Estimates, from a fitted model

# ML-estimated formation enthalpy [eV/atom]; ML-estimated mean atomic volume [Å³/atom]; ML-estimated characteristic Debye temperature [K]; ML-estimated room-temperature thermal conductivity [W/m·K]
Ti<sub>0.98</sub>Mn<sub>0.02</sub>Er<sub>0.982</sub> is -0.03 23.5 230 12.1
Li<sub>3</sub>EuCr<sub>3</sub>O<sub>12</sub> is -2.20 13.30 360 2.37
BrF is -0.58 21.9 140 1.32
Cr<sub>2</sub>SiH<sub>4</sub>O<sub>10</sub> is -1.61 11.22 380 2.38
Bi<sub>3</sub>AuO<sub>6</sub> is -1.00 15.38 240 1.37
Fe<sub>2</sub>PtO<sub>4</sub> is -1.38 10.95 430 7.4
Cd2InAg3O6 is -0.92 14.49 260 3.35
Sm<sub>0.5</sub>Pr<sub>0.5</sub>Si is -0.85 23.3 330 12.6